| Compound | Symmetry | System | Theory | Energy to exchange two nearby atoms [eV] |
|---|---|---|---|---|
| SrPd3Zn2 | P6/mmm | pair of Zn_Sr and Sr_Zn antisite defects, charge: 0 | ML-r2SCAN | 2.82 |
| Li8Ti6Cu6P15 | R-3m | Ti and P on each other's sites, charge: 0 | ML-r2SCAN | 2.27 |
| VBiO4 | P2_1/c | Bi–V exchange defect, charge: 0 | ML-r2SCAN | 2.75 |
| Y5Hf3Sc8Al2Rh8N6 | P4/mmm | Hf and Y on each other's sites, charge: 0 | ML-r2SCAN | 0.06 |
| TiCu3 | I4/mmm | pair of Cu_Ti and Ti_Cu antisite defects, charge: 0 | ML-r2SCAN | 1.15 |
| C9H10ClNO | P-1 | pair of Cl_N and N_Cl antisite defects, charge: 0 | ML-r2SCAN | 2.76 |
| Ta2V3B2 | C2/m | V and Ta on each other's sites, charge: 0 | ML-r2SCAN | 0.23 |
| GaAl4P5 | Imm2 | pair of Ga_Al and Al_Ga antisite defects, charge: 0 | ML-r2SCAN | -0.06 |
| BeS2 | Pa-3 | pair of S_Be and Be_S antisite defects, charge: 0 | ML-r2SCAN | 4.66 |
| SrMg2Pd | Cmcm | pair of Mg_Sr and Sr_Mg antisite defects, charge: 0 | ML-r2SCAN | 1.30 |
| U3Pa3Co11NiO36 | R-3 | pair of U_Pa and Pa_U antisite defects, charge: 0 | ML-r²SCAN+U | 0.15 |
| Zn2Ge3O8 | C2/m | pair of Ge_Zn and Zn_Ge antisite defects, charge: 0 | ML-r2SCAN | 1.72 |
| TiIn2 | Immm | pair of Ti_In and In_Ti antisite defects, charge: 0 | ML-r2SCAN | 1.24 |
| BaSrZrTiN4 | P-1 | Ba and Zr on each other's sites, charge: 0 | ML-r2SCAN | 2.90 |
| NbAl2C3 | R-3m | pair of C_Al and Al_C antisite defects, charge: 0 | ML-r2SCAN | 3.92 |
| YMgSn2 | P4/nmm | pair of Sn_Mg and Mg_Sn antisite defects, charge: 0 | ML-r2SCAN | 1.24 |
| Y3RuAl3Zn2 | P-62m | pair of Al_Zn and Zn_Al antisite defects, charge: 0 | ML-r2SCAN | 0.25 |
| CdInPS | P3m1 | pair of P_S and S_P antisite defects, charge: 0 | ML-r2SCAN | 0.33 |
| TaAl2 | Cmmm | pair of Al_Ta and Ta_Al antisite defects, charge: 0 | ML-r2SCAN | 1.57 |
| Y17Bi6SbO36 | P1 | pair of Bi_Y and Y_Bi antisite defects, charge: 0 | ML-r2SCAN | 0.03 |
| Y3CuGa3 | C2/m | pair of Cu_Ga and Ga_Cu antisite defects, charge: 0 | ML-r2SCAN | 0.34 |
| UTiNb2O10 | Fddd | pair of Ti_Nb and Nb_Ti antisite defects, charge: 0 | ML-r2SCAN | 0.23 |
| Al2AsP | R3m | pair of As_Al and Al_As antisite defects, charge: 0 | ML-r²SCAN+rVV10 | 3.23 |
| Ni16SnSi7O32 | P-43m | pair of Ni_Sn and Sn_Ni antisite defects, charge: 0 | ML-r²SCAN+U | 1.72 |
| Sr11In3As4 | Fm-3m | As and In on each other's sites, charge: 0 | ML-r2SCAN | 1.10 |
| Lu4V2Pd24Pt3 | C2/m | V and Pt on each other's sites, charge: 0 | ML-r2SCAN | 0.43 |
| Cu8Si | I4/mmm | Cu and Si on each other's sites, charge: 0 | ML-r2SCAN | -0.01 |
| WSb2 | Pnma | pair of Sb_W and W_Sb antisite defects, charge: 0 | ML-r2SCAN | 3.74 |
| Cu7Ru | Im-3m | Ru and Cu on each other's sites, charge: 0 | ML-r2SCAN | 0.03 |
| MnB2 | P6/mmm | B and Mn on each other's sites, charge: 0 | ML-r2SCAN | 6.18 |
| Cd2GeTi4 | Pnma | pair of Cd_Ge and Ge_Cd antisite defects, charge: 0 | ML-r2SCAN | 0.87 |
| Ca2Ir3Sn5 | Ibam | Sn and Ir on each other's sites, charge: 0 | ML-r2SCAN | 1.74 |